Estimates from a network trained on simulations for possibly hypothetical materials (not calculations):

ML-DFT (r2SCAN) predicts that La₆WO₁₂ in R-3 has an electron Fröhlich parameter αe of 7.2. ML-DFT (r2SCAN) predicts that CuIn3Si2 in Pca21 has an ε2^inter(1.25 eV) of 39.7. ML-DFT (r2SCAN) predicts that Y₃CuP₄PdRu₂ in P6/mmm has a VLT (10 nm film) of 31.6 %. ML-r2SCAN+rVV10 gives ScOI (scandium oxyiodide) in Pmmn (T = 300 K) a median mean free path of heat carriers of 11.5 nm.